{"compound": "K2CaPbF6", "space_group": "P21/c, #14", "method": "ML-r2SCAN", "hole eff. mass [mₑ]": 3.8}